{"formula": "Zr3Ni2Pt2As4", "sg": "Pm", "xc": "ML-r²SCAN", "maximum spin moment within an atomic sphere [μB]": 0.3}
{"formula": "tetragonal Rb2Zn3Cu2F12", "sg": "I4/mmm", "xc": "ML-r2SCAN+U", "maximum spin moment within an atomic sphere [μB]": 0.8}
{"formula": "rhombohedral Sc6CrGa6Sn5Ru3", "sg": "R-3m", "xc": "ML-r²SCAN", "maximum spin moment within an atomic sphere [μB]": 3.3}
{"formula": "orthorhombic CuPd3O4", "sg": "Pnnm", "xc": "ML-r2SCAN+U", "maximum spin moment within an atomic sphere [μB]": 0.6}
{"formula": "cubic Ir2HfPt", "sg": "Fm-3m", "xc": "ML-r²SCAN", "maximum spin moment within an atomic sphere [μB]": 0.3}
{"formula": "tetragonal SrFeAlMo", "sg": "P4/nmm", "xc": "ML-r²SCAN", "maximum spin moment within an atomic sphere [μB]": 2.2}
{"formula": "monoclinic CdLaMnBiO6", "sg": "Pc", "xc": "ML-r2SCAN+U", "maximum spin moment within an atomic sphere [μB]": 2.7}
{"formula": "orthorhombic MnCoPt", "sg": "Cmcm", "xc": "ML-r²SCAN", "maximum spin moment within an atomic sphere [μB]": 3.8}
{"formula": "monoclinic Mn3Ti2VO9", "sg": "C2/m", "xc": "ML-r2SCAN+U", "maximum spin moment within an atomic sphere [μB]": 4.2}
{"formula": "monoclinic NiBe(PO4)2", "sg": "P2_1/m", "xc": "ML-r2SCAN+U", "maximum spin moment within an atomic sphere [μB]": 1.3}
{"formula": "monoclinic W2Ru4Al3N3", "sg": "C2/c", "xc": "ML-r²SCAN", "maximum spin moment within an atomic sphere [μB]": 0.3}
{"formula": "cubic ScTiCoIr", "sg": "F-43m", "xc": "ML-r²SCAN", "maximum spin moment within an atomic sphere [μB]": 1.5}
{"formula": "hexagonal Hf2NbFe3", "sg": "P6_3/mmc", "xc": "ML-r²SCAN", "maximum spin moment within an atomic sphere [μB]": 2.2}
{"formula": "tetragonal Mn3Zn5Cr3Te3O26", "sg": "P4_2nm", "xc": "ML-r2SCAN+U", "maximum spin moment within an atomic sphere [μB]": 2.7}
{"formula": "MnSc5Al2", "sg": "I4/mmm", "xc": "ML-r²SCAN", "maximum spin moment within an atomic sphere [μB]": 3.7}
{"formula": "ZrCu4RhS8", "sg": "Cm", "xc": "ML-r²SCAN", "maximum spin moment within an atomic sphere [μB]": 0.3}
{"formula": "orthorhombic SrMn2AsN", "sg": "Cmcm", "xc": "ML-r²SCAN", "maximum spin moment within an atomic sphere [μB]": 3.3}
{"formula": "orthorhombic CeTiHf2", "sg": "Pmm2", "xc": "ML-r²SCAN", "maximum spin moment within an atomic sphere [μB]": 0.7}
{"formula": "tetragonal MgCrPd4In2", "sg": "P4/mmm", "xc": "ML-r²SCAN", "maximum spin moment within an atomic sphere [μB]": 3.7}
{"formula": "tetragonal Y2CoCu3Ge4", "sg": "P-4m2", "xc": "ML-r²SCAN", "maximum spin moment within an atomic sphere [μB]": 1.4}
{"formula": "cubic Sr2ZrIrO6", "sg": "Fm-3m", "xc": "ML-r2SCAN+U", "maximum spin moment within an atomic sphere [μB]": 0.5}
{"formula": "monoclinic Nb6Zn7CrMo3Ru", "sg": "P2_1/m", "xc": "ML-r²SCAN", "maximum spin moment within an atomic sphere [μB]": 2.5}
{"formula": "triclinic Mn13Si2", "sg": "P-1", "xc": "ML-r²SCAN", "maximum spin moment within an atomic sphere [μB]": 3.6}
{"formula": "monoclinic Mg5V2O10", "sg": "P2_1/c", "xc": "ML-r2SCAN+U", "maximum spin moment within an atomic sphere [μB]": 0.9}
{"formula": "orthorhombic Ga2RuN3", "sg": "Immm", "xc": "ML-r²SCAN", "maximum spin moment within an atomic sphere [μB]": 0.5}
{"formula": "Mn3Mg", "sg": "I4/mmm", "xc": "ML-r²SCAN", "maximum spin moment within an atomic sphere [μB]": 3.8}
{"formula": "orthorhombic V12Sc3As", "sg": "Pmmm", "xc": "ML-r²SCAN", "maximum spin moment within an atomic sphere [μB]": 1.3}
{"formula": "monoclinic Y3CoPd", "sg": "C2/m", "xc": "ML-r²SCAN", "maximum spin moment within an atomic sphere [μB]": 1.2}
{"formula": "trigonal FeIrI6", "sg": "P-31c", "xc": "ML-r2SCAN+U+rVV10", "maximum spin moment within an atomic sphere [μB]": 3.9}
{"formula": "monoclinic Co16SiC4", "sg": "C2/m", "xc": "ML-r²SCAN", "maximum spin moment within an atomic sphere [μB]": 1.8}
{"formula": "tetragonal VCo5Ni4", "sg": "P4/mmm", "xc": "ML-r²SCAN", "maximum spin moment within an atomic sphere [μB]": 2.0}
{"formula": "KAgGd2O4", "sg": "Cmcm", "xc": "ML-r²SCAN", "maximum spin moment within an atomic sphere [μB]": 6.9}